Estimated by a model fitted to DFT

Crystal, Case, Theory, "Binding energy (neutral defects, positive means attraction) [eV]"
c-Si, complex of the vanadium interstitial and a substitutional gallium impurity, ML-estimated DFT-HSE06, 1.64